Estimates, from a fitted model

For each compound: ML-estimated band gap [eV]; ML-estimated formation energy [eV/atom]; ML-estimated Debye temperature Θ_D [K]; ML-estimated thermal conductivity [W/mK]; ML-estimated modulus of elasticity [gigapascals]
ordered CdTe0.75S0.25: 1.47 -0.56 170 2.04 41.1
IO7PZn2: 4.45 -1.72 330 1.23 72
Na5GeP3 (space group Pnma): 1.69 -0.52 320 1.76 41.0
InKSe8Si3: 2.52 -0.74 190 0.69 31.3
HgS4Sb2: 1.73 -0.27 160 0.84 30.3
BaH23.97Li0.03Cl2O12: 6.58 -1.19 350 1.30 30.5
Mg0.4Mn0.6SiN2: 3.69 -1.19 750 9.8 248
SnAl0.7Fe0.3BO4: 2.58 -2.39 450 2.87 119
Zn0.9Mg0.1Te: 2.37 -0.64 220 4.86 57
Mn0.32Cd0.68Sb2O4: 2.61 -1.51 250 1.71 53
Ag5NaO3: 1.64 -0.44 190 1.18 40.6
SrV2CdO7: 2.75 -2.48 350 1.84 80
aluminum zinc sulfide (Al0.19Zn0.81S) (space group P63mc, #186): 3.80 -1.14 350 5.4 87
Ba2InSb0.55Bi0.45Se5 (space group Cmc21, #36): 1.80 -1.31 190 0.456 51
Ce2Er2Cr3S15: 0.96 -1.43 310 1.80 81
B4Bi3GdO12: 3.57 -2.30 340 1.51 99